a-(Ga2O3)0.316(TiO2)0.605(SnO2)0.079 by ML-r2SCAN+rVV10 (remark: a learned potential made the glass) → energy of formation -2.64 eV/atom
iridium in gold at 650 K by ML-r2SCAN → Gibbs free energy of grain boundary segregation -0.06 eV
Zn4Cu4Zr (I4/mmm) by ML-r2SCAN → modulus of rigidity (G) 42.4 GPa
SnSrO3 (R3c), oxygen interstitial, at the defect's most favorable μ limit by ML-r2SCAN with HSE06 band edges (remark: further charges may be stable) → defect formation energy at mid-gap 2.84 eV
Bi4InHg4Li7Se16 (C2) by ML-HSE06 → estimated VBM–CBM gap 1.62 eV
amorphous Si0.9Nb0.1S2.05 on InGaAs2 by ML-r2SCAN with hybrid band edges (remark: a learned potential made the glass; this method failed a lab check) → barrier height for electrons going from the semiconductor to the insulator 2.53 eV
TaSi2 on β-Ga2O3(-201) by ML-r2SCAN with HSE06 band edges (remark: this method failed a lab check) → Schottky barrier to the conduction band -0.01 eV
a-Sn4As45Te51 by ML-r2SCAN+rVV10 (remark: a learned potential made the glass) → energy of formation 0.10 eV/atom